Surrogate-model predictions

According to ML-estimated HSE06, a single Cl atom replacing O adjacent to one Se atom in place of a host O atom in α-BeO (remark: shallow levels aren't counted) has a ε(+1/-1) measured down from the conduction band edge of 1.55 eV.